HfSnO4 in Pnc2 by ML-r2SCAN+rVV10 => VB1–VB2 splitting 0.053 eV
CaYPS in Pmmn by ML-r2SCAN meta-GGA => magnetic moment 0.000 μ_B/atom